Rough figures, taken from calculations and perturbed at random.

Q: What is the approximate r²SCAN+rVV10 separation work for hexagonal LaSeF(0001)/rhombohedral Bi₂Se₃(0001)? A: about 0.19 J/m2.
For the N_O–Vac_O pair in polar orthorhombic hafnia (Pca2₁, #29) (remark: a level of N_O–v_O may be missing), the (+1/+3) charge transition level above the VBM expected from approximate r2SCAN is about 0.45 eV.
The table lists the approximate r²SCAN (Ansatz, on a learned potential's structure, mesh ang: 32) average segregation energy per defect for a (20-23) grain boundary in Ru with O in hole 1 and O in hole 3 as -1.52 eV.
Checked the approximate HSE06 complex binding energy for neutral defects (> 0 is attractive) for the Zn_Ga–Vac_Ga pair in zinc blende gallium arsenide (remark: Zn_Ga–v_Ga(0) can rearrange into a lower defect; the host may rearrange around Zn_Ga–v_Ga(0); Zn_Ga–v_Ga can rearrange into a lower defect; v_Ga can rearrange into a lower defect) and got 0.61 eV.
The approximate HSE06 interfacial segregation energy relative to bulk Si₀.₅Ge₀.₅ for Ga in place of Ge or Si at the interface of Si0.5Ge0.5 on Si(111) (1.95×10¹⁴ per cm²) (remark: the alloy is an ordered stand-in) is 0.00 eV.
For the junction between MgZnO (Mg content 18.75%) and ZnO, coherently strained to (0001)-oriented Cd₀.₁₂₅Zn₀.₈₇₅O (remark: this method failed a lab check: barrier for holes), we find the approximate HSE06 + SOC valence band offset (Mg₀.₁₈₇₅Zn₀.₈₁₂₅O relative to ZnO) to be -0.4 eV.
With approximate r2SCAN, the interfacial segregation energy relative to bulk Si₀.₇₅Ge₀.₂₅ for interstitial H at the Si/Si₀.₇₅Ge₀.₂₅(001) interface (1.66 × 10¹⁴ atoms per square centimeter) (remark: the alloy is an ordered stand-in) is 0.01 eV.
For C on O's site next to F on O's site in α-quartz SiO2 (P3221) (remark: the host may rearrange around C_O–F_O(+3); C_O–F_O(+3) may not be converged; C_O–F_O(+1) has rearranged away from the named sites), the (+1/+3) charge transition level below the CBM expected from approximate HSE06 is about 7.39 eV.
We consider vacancy-mediated vanadium diffusion on the tantalum sublattice in WC-type tantalum nitride (P-6m2, #187), for which the approximate r2SCAN highest TS energy among impurity hops is 3.21 eV.
The approximate HSE06 prediction for the complex binding energy for neutral defects (> 0 is attractive) of N on O's site next to Zn on In's site in bixbyite In2O3 (Ia-3) is 1.03 eV.
For the E_f^vac of diffusion of the Ru_Rh-Vac_Rh complex in fcc rhodium metal (Fm-3m, #225), approximate r2SCAN yields about 1.6 eV.
For Na in an interfacial interstitial site of the GaAs/Ge(110) heterostructure (1.46 × 10¹⁴ atoms per square centimeter), the partitioning energy (bulk GaAs minus bulk Ge) expected from approximate HSE06 is about -0.02 eV.
